Task: estimate the ML-HSE06 + SOC result for the Si/Si₀.₈₇₅Ge₀.₁₂₅ interface on a (001) Si₀.₈₄₃₇₅Ge₀.₁₅₆₂₅ substrate (remark: this method failed a lab check).
Answer: hole barrier from the first layer into the second -0.07 eV

Q: What does ML-r2SCAN with HSE06 band edges give for the Nb₃Te/Si(111) contact, with Ge segregated at the interface (remark: this method failed a lab check)?
A: The electron barrier is 0.41 eV.

Q: What does ML-DFT-HSE06 give for LiRbFeTe2 (space group C2/m)?
A: The estimated band gap is 2.10 eV.

Q: What does ML-r2SCAN+rVV10 give for emplectite CuBiS₂(001)?
A: The ionization potential is 5.35 eV.

Q: What does ML-r2SCAN+rVV10 give for Zn4In3Sb9C4 (space group Cmm2)?
A: The estimated band gap is 0.00 eV.

Q: What does ML-r2SCAN with HSE06's shift give for glassy Si₂₂.₇Y₁₀.₃La₂.₅O₆₄.₅ (remark: a learned potential made the glass; this method failed a lab check)?
A: The estimated Tauc gap is 6.51 eV.

Task: estimate the ML-r2SCAN+rVV10 result for monoclinic PaIn₃Se₅ (space group Cm).
Answer: estimated band gap 0.55 eV

Task: estimate the ML-r2SCAN with hybrid band edges result for an a-Y₀.₈Zr₀.₂O₁.₆/Si stack (remark: a learned potential made the glass; this method failed a lab check).
Answer: electron barrier 1.64 eV

Task: estimate the ML-DFT-r2SCAN result for orthorhombic Zr₃ZnS (space group Cmcm).
Answer: shear modulus 63 GPa

Task: estimate the ML-DFT-r2SCAN result for the (410) surface of GaOF (space group Pnma).
Answer: ionization potential 8.40 eV

Q: What does ML-DFT-PBEsol give for cubic HfVNb₂ (space group F4̄3m)?
A: The shear modulus is 26.4 GPa.

Task: estimate the ML-r2SCAN+rVV10 result for K2Au2ThTe4 (space group C2/m).
Answer: hole mass 0.55 m_e

Task: estimate the ML-r2SCAN+rVV10 result for TiN(001) in contact with MoC(101̄1) (tungsten carbide type) (remark: this method failed a lab check).
Answer: work of separation 2.38 J/m²

Task: estimate the ML-DFT-r2SCAN result for amorphous SiO₂/HfO₂ with a mixed-oxide dipole layer (50% P, 50% W) (remark: a learned potential made the glass; this method failed a lab check; the HfO2 is largely crystalline).
Answer: threshold shift -0.353 V

Q: What does ML-r2SCAN+rVV10 with HSE06 band edges give for P63/mmc Ti3SiC2(0001) on I-4 ZnIn2Te4(100) (remark: this method failed a lab check)?
A: The electron barrier is 0.90 eV.

Task: estimate the ML-DFT-r2SCAN result for the NiGa/Ge(111) contact.
Answer: interface energy 0.71 J/m²

Q: What does ML-DFT-r2SCAN give for tetragonal Be₂LaGeN(110) (space group P4/mmm)?
A: The surface energy is 0.96 J/m².

Task: estimate the ML-DFT-r2SCAN result for Zn/Mn site exchange in tetragonal Mn₃ZnC (space group I4/mcm) (charge: 0).
Answer: energy to exchange two nearby atoms 1.55 eV

Task: estimate the ML-HSE06 + SOC result for the Mg₀.₀₆₂₅Zn₀.₉₃₇₅O/In₀.₃₇₅Al₀.₁₈₇₅Ga₀.₄₃₇₅N interface on a (0001) GaN substrate (remark: this method failed a lab check).
Answer: hole barrier from the first layer into the second -0.17 eV

Q: What does ML-DFT-r2SCAN give for monoclinic Al₂RuLi (space group C2/m)?
A: The bulk modulus is 115 GPa.

Q: What does ML-DFT-r2SCAN give for Y6Sc6Si5As5 (space group C2/m)?
A: The estimated band gap is 0.00 eV.

Q: What does ML-r2SCAN+rVV10 give for R-3m B6P(10-11) on Pn-3m Cu2O(110) (remark: this method failed a lab check)?
A: The work of separation is 2.26 J/m².

Task: estimate the ML-r2SCAN+rVV10 with HSE06 band edges result for Pt(111) in contact with MgO(001) (rock salt type).
Answer: electron barrier 4.45 eV

Task: estimate the ML-r2SCAN+U result for triclinic Zn₇CaCu₄Ga₄O₂₄ (space group P1).
Answer: estimated band gap 0.50 eV